crystal & space group & functional & predicted band gap [eV] \\
\hline
Cu2ZnAlSr2Si4 & #64 & ML-r2SCAN meta-GGA & 0.00 \\
CeCoSe4 & Cmcm & ML-r2SCAN+D4 & 0.00 \\
RhLa2Ge & #38 & ML-r2SCAN meta-GGA & 0.00 \\
NpPaK2Te4 & #10 & ML-r2SCAN+rVV10 & 0.00 \\
ScCr4P5 & R-3m & ML-r2SCAN+rVV10 & 0.00 \\
BaScSb & I4/mmm & ML-r2SCAN+rVV10 & 0.00 \\
Hg2CuKPo2 & #166 & ML-r2SCAN+rVV10 & 0.00 \\
Mg6VH16 & Fm-3m & ML-r2SCAN meta-GGA & 0.00 \\
VNi2Sr2 & #166 & ML-r2SCAN+rVV10 & 0.00 \\
VLa7O4Se8 & #55 & ML-r2SCAN meta-GGA & 0.81 \\
ZnAuRhMg & #47 & ML-r2SCAN meta-GGA & 0.00 \\
AuAgCu3Y & #71 & ML-r2SCAN meta-GGA & 0.00 \\
ScPdPt6 & P4/mmm & ML-r2SCAN meta-GGA & 0.00 \\
HgNa2GeS4 & #121 & ML-r2SCAN meta-GGA & 1.88 \\
BiMoSi62 & R3m & ML-r2SCAN meta-GGA & 0.09 \\
(NH4)2BeF4 & Pnma & ML-r2SCAN+rVV10 & 7.45 \\
Cr2GdCaO6 & #31 & ML-r2SCAN+rVV10 & 0.00 \\
Ti3TcIr2 & Cmmm & ML-r2SCAN meta-GGA & 0.00 \\
Ti4KO8 & #10 & ML-r2SCAN+rVV10 & 0.00 \\
AgMn2Mg3 & #123 & ML-r2SCAN meta-GGA & 0.00 \\
Zn4P6N12Se & #4 & ML-r2SCAN meta-GGA & 4.78 \\
PdSr3N & #221 & ML-r2SCAN+rVV10 & 0.00 \\
V3BeO7 & #146 & ML-r2SCAN+U & 1.20 \\
Ca6CO5 & #12 & ML-r2SCAN+rVV10 & 1.63 \\
V2HfSr3O9 & #5 & ML-r2SCAN+U & 0.75 \\
Ga6In4Na5I15 & #139 & ML-r2SCAN+rVV10 & 0.99 \\
VNi2AgAu12 & C2 & ML-r2SCAN meta-GGA & 0.00 \\
Pt2Ce7O16 & #65 & ML-r2SCAN+U & 0.73 \\
Ni2TaZr3 & #42 & ML-r2SCAN meta-GGA & 0.00 \\
AuPt8Sn12Mg3Ca & #187 & ML-r2SCAN meta-GGA & 0.00 \\
CaB12C2 & #74 & ML-r2SCAN meta-GGA & 1.97 \\
YCuSrSe3 & #63 & ML-r2SCAN meta-GGA & 1.34 \\